Rough figures, taken from calculations and perturbed at random.

For single-layer GeSe/As (0001), the approximate r²SCAN+rVV10 unrelaxed work of adhesion is about 0.29 J m-2.
Modelling a bilayer with InSe on top of PdSe2 with approximate r²SCAN+rVV10 with HSE06 band edges, one finds that the Ec(InSe) - Ec(PdSe2) is about -0.4 eV.
Turning to mercury in silver at 650 K, the approximate r2SCAN free energy change per solute atom on segregation from the bulk to grain boundaries amounts to about -0.01 eV.
As for Ga-site Ge neighboring a N self-interstitial (Ge_Ga–N_i) in wurtzite GaN, the binding energy (neutral pair from neutral constituents, energy released on pairing) with approximate HSE06 comes out at 1.5 eV.
Our approximate PBE0 estimate of the transition level ε(2+/+) measured from the VBM for O-site F neighboring O-site N (F_O–N_O) in hexagonal La2O3 (remark: F_O–N_O(+2) has rearranged away from the named sites; the host may rearrange around F_O–N_O(+2); F_O–N_O(+1) is lower with its parts further apart) is 2.19 eV.
Within approximate r²SCAN+rVV10 with HSE06 band edges, the Ec(Li2Te) - Ec(HfGeO4) for the cubic Li2Te (110)/scheelite HfGeO4 (112) heterojunction comes to -0.74 eV.
With the approximate HSE06 functional, the metastable transition level ε(3+/2+) measured down from the CBM for a vacancy of O next to a vacancy of O in α-quartz SiO2 (P3221) (remark: v_O–v_O(+2) may not be converged) works out to about 6.90 eV.
For the binding energy (neutral pair from neutral constituents, energy released on pairing) of In on Cd's site next to interstitial H in zinc-blende CdTe (F-43m), approximate HSE06 yields about 0.94 eV.
The approximate HSE06 number for the ΔEm for 3D migration of vacancy-mediated Be diffusion on the Mg sublattice in rock-salt MgO (q=-2) is about 1.54 eV.
For the Ec − EF at the interface for Ta on CdTe(001) (remark: this method failed a lab check: a barrier's change between two contacts on one III–V crystal; this method failed a lab check: a barrier's change between two nitrides or other such compounds on Si or Ge), the approximate r²SCAN with HSE06 band edges value is about 0.76 eV.
At the approximate r2SCAN level, the change in the band-edge discontinuities (Ge side minus Si side) for Ge on (001) Si with C substitution for either Ge or Si at the interface (0.84 x 10^14 cm^-2) is 0.0 eV.
With exchange and correlation described by approximate r²SCAN+rVV10 with HSE06 band edges, the Ev(SrBi2Ta2O9) - Ev(LiF) for the orthorhombic SrBi2Ta2O9 (100)/B1 LiF (100) heterojunction is 2.18 eV.
The approximate PBE0 value of the binding energy (C_O′′ + Mg_Zr′′ ⇌ (C_O–Mg_Zr)′′′′, energy released on pairing) for O-site C neighboring Zr-site Mg (C_O–Mg_Zr) in monoclinic ZrO2 is about -1.38 eV.
If you need the transition level ε(3+/2+) measured down from the CBM for Ga-site Al neighboring a N self-interstitial (Al_Ga–N_i) in wurtzite GaN (P63mc), approximate HSE06 gives 2.35 eV.
Property: electron Schottky barrier shift ΔφBn; system: substitutional S on Si site 3 (1 Hf and 4 Si neighbors) in layer 1 of the a-Hf0.50Si0.50/Si interface (sample 4); approximate HSE06 + SOC value: about 0.14 eV.
Approximate r²SCAN+rVV10 with HSE06 band edges puts the Ev(MgAl2Se4) - Ev(HfS2) for a bilayer with HfS2 on top of MgAl2Se4 (remark: this method failed a lab check: barrier for holes) at 1.64 eV.
